Properties predicted by machine learning (not first-principles results).

crystal; space group; functional; bare intraband plasma frequency ħω_p [eV]
B4 Nb2 Ru5; Pbam; ML-r²SCAN; 2.80